crystal	symmetry	case	method	result
K2Ni3O8	C2/m	(100) surface, from the bulk band edges	ML-HSE06	ionization potential (IP) 3.31 eV
monoclinic Bi(BrO3)2·H2O	C2/c	-	ML-r2SCAN	static dielectric constant ε_0 12.0